Rough figures, taken from calculations and perturbed at random.

For vacancy-mediated Cu diffusion on the Ag sublattice in elemental silver (Fm-3m, fcc), we find the approximate r²SCAN formation energy of a vacancy to be about 0.86 eV.
For reference, the approximate dielectric-dependent hybrid with spin–orbit coupling E_c(second layer) - E_c(first layer) for an YScO3/Sr0.5Pb0.5Zr0.25Hf0.75O3 heterostructure grown on PrScO3(001) (remark: this method failed a lab check: barrier for electrons) is about -1.58 eV.
The (+3/+2) CTL above the VBM obtained with approximate HSE06 for N on O's site next to Sr on Zr's site in monoclinic ZrO2 (P21/c) is about 1.5 eV.
Within approximate HSE06 with spin–orbit coupling, the E_v(first layer) - E_v(second layer) for a Si1−xGex (x = 0.53125)/Si1−xSnx (x = 0.09375) heterostructure grown on Si0.5Ge0.5(110) comes to 0.2 eV.
This section concerns Cu with Ba in solid solution (650 K), whose E_seg,min in approximate r²SCAN is about -3.0 eV.
Result for interstitial Sn (Sn_i) diffusion in boron arsenide (F-43m, zinc-blende, neutral), approximate HSE06 level, migration barrier in all three dimensions: about 2.6 eV.
For monolayer CaFI stacked on monolayer arsenene, the approximate r²SCAN+rVV10 with HSE06 band edges E_c(top layer) - E_c(bottom layer) is about 2.1 eV.
Approximate r²SCAN (VASP, on a learned potential's structure, grain ang: 15, mesh ang: 45) | the W Σ3(112) GB with Si substituting for W at the tight site in a 2× supercell | average segregation energy per defect | about -0.60 eV
The acceptor ionization energy (0/-1) for an Al–Ca defect pair (Al_Y–Ca_Y) in cubic yttrium(III) oxide, according to approximate HSE06, is about 1.61 eV.
Density functional theory with approximate HSE06 puts the pair binding energy (neutral pair from neutral constituents, positive means attraction) for F on O's site next to P on Ge's site in α-quartz GeO2 (P3121) (remark: F_O–P_Ge(0) has rearranged away from the named sites) at about 2.17 eV.
Approximate HSE06 predicts the metastable (+4/+3) CTL below the CBM for a S–Zr defect pair (S_O–Zr_Hf) in baddeleyite-type hafnium dioxide to be about 3.9 eV.
At the approximate r²SCAN level, the segregation energy from bulk In0.5Ga0.5As for substitutional Bi on the As or P site at the In0.5Ga0.5As/InP(001) heterointerface (0.72×10¹⁴ atoms/cm²) is 0.16 eV.
We report the approximate HSE06 barrier to migration along the (0 0 1) plane for interstitial F (F_i) diffusion in molybdenum(IV) sulfide (P6_3/mmc, bulk 2H, -1 charge state) (remark: r2SCAN's barrier changed by -0.11 eV from the smaller supercell to the larger, so it may not be converged in the cell's size) as 1.25 eV.
Entry for the Sb2Te (0001) [P-3m1]/FeNi3 (111) [Pm-3m] interface: approximate r²SCAN+rVV10 work of separation W_sep = 1.76 J m⁻².
Approximate r²SCAN+rVV10 with HSE06 band edges p-type Schottky barrier for HfO2 (101) [P4_2/nmc] with a Mo2C (101) [Pbcn] overlayer (remark: this method failed a lab check: a barrier's change between two metals on one substrate): about 4.36 eV.
System: interstitial Ga (Ga_i) diffusion in germanium oxide (P4_2/mnm, rutile, +3 charge state); functional: approximate r²SCAN; activation barrier for 3D migration (upper bound): 2.47 eV.
For reference, the approximate HSE06 metastable donor ionization energy (+1/0) for a F–Mg defect pair (F_O–Mg_Zr) in monoclinic zirconium oxide (P2_1/c) (remark: the host may rearrange around F_O–Mg_Zr(+1)) is about 3.98 eV.
